Machine-learning estimates, not calculations

In on Zr's site next to Ti on Zr's site in monoclinic ZrO2 was studied in estimated HSE06, where its charge-neutral pair binding energy equals 0.22 eV. Within estimated HSE06, Re occupying one Hf site in the first coordination shell of Sc at a site normally held by Hf in monoclinic HfO2 is found to have a binding energy (positive if they attract) (Re_Hf(+1) + Sc_Hf(-1) → Re_Hf–Sc_Hf(0)) of 0.29 eV. Within estimated HSE06, one Nb atom in place of a host Mo atom and the Li_Mo substitutional defect side by side in 2H-MoS2 (space group P63/mmc) is found to have a binding energy (positive if they attract) (Li_Mo(-2) + Nb_Mo(-1) → Li_Mo–Nb_Mo(-3)) of -0.69 eV. The Ca_In-Sn_In complex in InGaZnO4 (space group P2/m) (an ordered alloy) was studied in ML-predicted HSE06, where its complex binding energy for total charge +1 equals 0.11 eV. Within estimated HSE06, the As_Ga-In_Ga complex in zinc-blende GaAs (space group F-43m) is found to have an energy released by the reaction As_Ga(+1) + In_Ga(0) → As_Ga–In_Ga(+1) of 0.03 eV. Within surrogate HSE06, the nearest-neighbour pair of Hf substituting for Sn and a single Cl interstitial in rutile SnO2 (space group P42/mnm) is found to have a Fermi-level-dependent binding energy at mid-gap of 0.41 eV. Within ML-estimated HSE06, a single Mn atom replacing Al in the first coordination shell of the K interstitial in wurtzite AlN (space group P63mc) is found to have a binding energy of the pair in charge state +2 of -0.22 eV. Within estimated HSE06, the N_Si-Fe_i complex in c-Si is found to have a binding energy associated with N_Si(0) + Fe_i(+1) → N_Si–Fe_i(+1) of 1.02 eV.